Compound  Theory  Remark  Young's modulus [GPa]
Sn₀.₂₉Nb₀.₂₇Si₀.₂₅W₀.₁₉O₂.₃₂₅ glass  ML-r2SCAN+rVV10  a learned potential made the glass  61